| compound | theory | remark | formation energy relative to the pure elements [eV/atom] |
|---|---|---|---|
| melt-quenched amorphous Ni-B-Co-Nb (25 at.% B, 19 at.% Co and 4 at.% Nb, balance Ni) | ML-r2SCAN | a learned potential made the glass | -0.09 |
| glassy tungsten indium germanium zinc oxide (W₀.₃₈In₀.₃₄Ge₀.₁₄Zn₀.₁₄O₂.₀₇) | ML-r²SCAN+rVV10 | a learned potential made the glass | -2.00 |
| glassy Ti₂₄.₂Ge₁₄.₂O₃₀.₈N₃₀.₈ | ML-r²SCAN+rVV10 | a learned potential made the glass | -1.90 |
| amorphous In45Ag22Zn18Si15 oxide | ML-r²SCAN+rVV10 | a learned potential made the glass | -1.79 |
| amorphous Hf63Ge21Cu16 oxide | ML-r²SCAN+rVV10 | a learned potential made the glass | -3.02 |
| glassy titanium germanium aluminum lanthanum oxide (Ti₀.₇₅Ge₀.₂Al₀.₀₃La₀.₀₂O₁.₉₇₅) | ML-r²SCAN+rVV10 | a learned potential made the glass | -2.98 |
| glassy B-C-N (24 at.% C and 16 at.% N, balance B, mass density 2.530 g cm⁻³) | ML-r²SCAN+rVV10 | a learned potential made the glass | -0.05 |
| glassy tantalum strontium hafnium oxide (Ta₀.₄₁Sr₀.₃₆Hf₀.₂₃O₁.₈₄₅) | ML-r²SCAN+rVV10 | a learned potential made the glass | -3.35 |
| glassy Si-Sr-O (cation ratio Si:Sr = 97:3) | ML-r²SCAN+rVV10 | a learned potential made the glass | -2.99 |
| glassy Sn-Te-S (39 at.% Te and 9 at.% S, balance Sn) | ML-r²SCAN+rVV10 | a learned potential made the glass | -0.10 |
| glassy As-C-Tl (28 at.% C and 8 at.% Tl, balance As, mass density 2.420 g cm⁻³) | ML-r²SCAN+rVV10 | a learned potential made the glass | 0.28 |
| melt-quenched amorphous Fe-P-B (15 at.% P and 6 at.% B, balance Fe) | ML-r2SCAN | a learned potential made the glass | -0.07 |
| glassy Si₂₇.₈Ca₆.₅B₃.₈O₅₀.₁N₁₁.₈ | ML-r²SCAN+rVV10 | a learned potential made the glass | -2.60 |
| melt-quenched amorphous Ni-Fe-P (29 at.% Fe and 28 at.% P, balance Ni) | ML-r2SCAN | a learned potential made the glass | -0.29 |
| glassy Y₂₃.₄Si₁₆Hf₁.₆O₃₆N₂₃ | ML-r²SCAN+rVV10 | a learned potential made the glass | -2.75 |
| melt-quenched amorphous Co-Hf-Zr (12 at.% Hf and 7 at.% Zr, balance Co) | ML-r2SCAN | a learned potential made the glass | -0.04 |
| amorphous C51Si36H13 at 2.476 g/cm³ | ML-r²SCAN+rVV10 | a learned potential made the glass | 0.22 |
| melt-quenched amorphous Fe-Hf-B (17 at.% Hf and 15 at.% B, balance Fe) | ML-r2SCAN | a learned potential made the glass | -0.01 |
| glassy S-Bi-Sb (44 at.% Bi and 7 at.% Sb, balance S) | ML-r²SCAN+rVV10 | a learned potential made the glass | -0.23 |
| glassy Te-Ag (28 at.% Ag, balance Te) | ML-r²SCAN+rVV10 | a learned potential made the glass | 0.05 |
| glassy indium tin germanium tungsten oxide (In₀.₅₂Sn₀.₁₈Ge₀.₁₆W₀.₁₄O₁.₈₈) | ML-r²SCAN+rVV10 | a learned potential made the glass | -1.85 |
| glassy Si-Hf-Al-O (cation ratio Si:Hf:Al = 79:13:8) | ML-r²SCAN+rVV10 | a learned potential made the glass | -3.06 |
| glassy Al₂₀.₁W₁₆.₄O₃₁.₈N₃₁.₈ | ML-r²SCAN+rVV10 | a learned potential made the glass | -1.84 |
| amorphous Si65Nb21N14 at 2.398 g/cm³ | ML-r²SCAN+rVV10 | a learned potential made the glass | -0.17 |
| glassy Si₀.₅₅₄C₀.₃₆₁N₀.₀₈₄:H (17 at.% H, mass density 2.369 g cm⁻³) | ML-r²SCAN+rVV10 | a learned potential made the glass | 0.02 |
| amorphous Pb49Mg41Co10 oxynitride with 12% N | ML-r²SCAN+rVV10 | a learned potential made the glass | -1.76 |
| glassy Se-As-S-Sb (27 at.% As, 20 at.% S and 19 at.% Sb, balance Se) | ML-r²SCAN+rVV10 | a learned potential made the glass | -0.10 |
| glassy Se-Sb-As (31 at.% Sb and 5 at.% As, balance Se) | ML-r²SCAN+rVV10 | a learned potential made the glass | -0.13 |
| glassy Si₂₉.₈Ti₅.₃O₅₄.₅N₁₀.₄ | ML-r²SCAN+rVV10 | a learned potential made the glass | -2.64 |
| amorphous Mo54Hf24La22 oxide | ML-r²SCAN+rVV10 | a learned potential made the glass | -2.94 |
| amorphous Si30Ge3Se47Te20 | ML-r²SCAN+rVV10 | a learned potential made the glass | -0.26 |
| glassy Hf₂₉.₄Al₆.₉O₅₂.₉N₁₀.₈ | ML-r²SCAN+rVV10 | a learned potential made the glass | -3.27 |